Surrogate-model predictions

compound & symmetry & system & theory & remark & result \\
\hline
monoclinic ZrO2 & P21/c & In on Zr's site next to Se on O's site & estimated HSE06 & - & binding energy for all-neutral constituents 1.62 eV \\
Al2O3 & R-3c & N in interstitial configuration in the +1 charge state, corundum & surrogate r2SCAN & - & migration enthalpy 2.52 eV \\
SiC & - & Cd substituting C and migrating via a C vacancy in charge state 0, 4H & estimated HSE06 & - & energy barrier for diffusion (excluding formation) 4.3 eV \\
wurtzite GaN & - & Li substituting for Ga and the Zr-on-Ga substitution side by side & ML-predicted HSE06 & - & neutral binding energy 3.34 eV \\
polar orthorhombic HfO2 & - & extra, interstitial O atom beside a Hf vacancy & estimated HSE06 & shallow levels aren't counted & +2/0 thermodynamic level (from VBM) 1.09 eV \\
HfZrO4 & Pc & Li_i-O_i complex, an ordered alloy & estimated HSE06 & - & pair binding energy at total charge +1 0.16 eV \\
β-Ga2O3 & C2/m & P in place of one Ga atom beside N at an O site & ML-HSE06 & - & charge-neutral pair binding energy 2.31 eV \\
silicon & - & nearest-neighbour configuration of one Cr atom in an interstitial position and one Si atom in an interstitial position & ML-predicted HSE06 & - & pair binding energy at total charge 0 2.24 eV \\
wurtzite AlN & - & Ge on Al's site next to interstitial O & estimated HSE06 & shallow levels aren't counted & ε(+1/-1) above the valence band maximum 2.54 eV \\
bixbyite In2O3 & Ia-3 & Na on In's site next to interstitial vanadium (V, which isn't a vacancy) & surrogate HSE06 & shallow levels aren't counted & transition level above valence band (+2/+1) 0.28 eV \\
sinoite (Si2N2O) & - & B_Si substitution next to Ti on the Si site & ML-estimated HSE06 & - & binding energy (positive if they attract) (between neutral defects) 0.39 eV \\
wurtzite ZnO & - & substitutional Ag on the Zn sublattice next to B in place of one Zn atom & ML-estimated HSE06 & - & binding energy at E_F = mid-gap 0.78 eV \\
hexagonal BN & - & B on N's site next to Ca on B's site & ML-predicted HSE06 & shallow levels aren't counted & ε(+2/+1) referenced to the valence band edge 1.04 eV \\